Surrogate-model predictions

1. MgAu(100) deposited on W5Si3(100): estimated r2SCAN+rVV10 work of interfacial separation 2.4 J m⁻²
2. P6/mmm ScB2(11-20) on P63/mmc Cd(10-10): estimated r2SCAN+rVV10 work of interfacial separation 2.2 J m⁻²
3. Cmcm CrB(111) on P-6m2 MoP(0001): estimated r2SCAN+rVV10 work of interfacial separation 5.3 J m⁻²
4. TbMg(100) deposited on CdO(100): estimated r2SCAN+rVV10 (remark: this method failed a lab check: work of separation) work of interfacial separation 3 J m⁻²
5. Cmcm Hf3AlN(021) on Fm-3m CdF2(111): estimated r2SCAN+rVV10 (remark: this method failed a lab check: work of separation) work of interfacial separation 2.5 J m⁻²
6. Pm-3m YMg(110) on F-43m GaP(110): estimated r2SCAN+rVV10 (remark: this method failed a lab check: work of separation) work of interfacial separation 2.5 J m⁻²
7. Im-3m W(110) on Pnma FeB(001): estimated r2SCAN+rVV10 work of interfacial separation 5.1 J m⁻²
8. RbTmS2(0001) deposited on NaLuS2(0001): estimated r2SCAN+rVV10 work of interfacial separation 1.3 J m⁻²
9. R32 Ni3S2(21-31) on Im-3m V(100): estimated r2SCAN+rVV10 work of interfacial separation 4.1 J m⁻²
10. Ti2AlN(0001) deposited on hexagonal Si3N4(0001): estimated r2SCAN+rVV10 (remark: this method failed a lab check: work of separation) work of interfacial separation 4.4 J m⁻²
11. Fm-3m Ir(110) on P21/m MoTe2(001): estimated r2SCAN+rVV10 work of interfacial separation 1.9 J m⁻²
12. Ni3S2(10-11) deposited on CuInS2(110): estimated r2SCAN+rVV10 (remark: this method failed a lab check: work of separation) work of interfacial separation 0.7 J m⁻²
13. NiMnSb(110) deposited on As2Te3(201): estimated r2SCAN+rVV10 (remark: this method failed a lab check: work of separation) work of interfacial separation 1.2 J m⁻²
14. Pnma YF3(101) on I41/a SrZnF4(112): estimated r2SCAN+rVV10 work of interfacial separation 1 J m⁻²
15. Sr(10-11) deposited on Ti5Se4(110): estimated r2SCAN+rVV10 work of interfacial separation 1.1 J m⁻²
16. NbGa3(101) deposited on PbI2(0001): estimated r2SCAN+rVV10 (remark: this method failed a lab check: work of separation) work of interfacial separation 0.5 J m⁻²